- Sr4Ga3Ge (Pmm2), (001) surface: ML-RPBE RPBE-calculated carbon adsorption energy ΔE_C* 3.10 eV